Surrogate-model predictions

{"compound": "AlN", "system": "vanadium interstitial adjacent to a substitutional gallium impurity at the aluminum site", "method": "ML-estimated HSE", "association energy for Ga_{Al}⁰ + vanadium_{i}²⁺ → (Ga_{Al}–vanadium_{i})²⁺ (positive means attraction) [eV]": 0.07}
{"compound": "α-quartz SiO2", "system": "S on O's site next to Sr on Si's site", "method": "estimated HSE06", "fixed-charge binding energy (q = +2) [eV]": 5.12}
{"compound": "BN", "space_group": "F-43m", "system": "nearest-neighbor pair of interstitial C and F at a N site", "method": "estimated HSE06", "remark": "shallow levels aren't counted", "ε(-1/-2) − E_V [eV]": 5.54}
{"compound": "wurtzite GaN", "system": "one Ag atom in place of a host Ga atom with interstitial Be as its nearest neighbour", "method": "estimated HSE06", "remark": "shallow levels aren't counted", "+1/0 charge-state transition energy above the VBM [eV]": 0.63}
{"compound": "zircon-type HfSiO4", "system": "nearest-neighbour pair of the Re_Si substitutional defect and Cl occupying one O site", "method": "ML-estimated HSE06", "remark": "shallow levels aren't counted", "transition level above valence band (+1/0) [eV]": 4.81}
{"compound": "diamond cubic silicon", "system": "interstitial vanadium atom neighboring an interstitial F atom", "method": "ML-estimated HSE06 hybrid DFT", "binding energy for F_i (q = -1) + vanadium_i (q = +1) ⇌ (F_i–vanadium_i) (q = 0) (positive means attraction) [eV]": 1.31}
{"compound": "rutile SnO2", "system": "substitutional Be on the Sn sublattice beside Be at a Sn site", "method": "ML-predicted HSE06", "remark": "shallow levels aren't counted", "thermodynamic charge transition level (-1/-2) from the valence band [eV]": 1.68}
{"compound": "rutile GeO2", "system": "S on the O site paired with a O vacancy carrying total charge +2", "method": "ML-estimated HSE06", "migration energy [eV]": 2.58}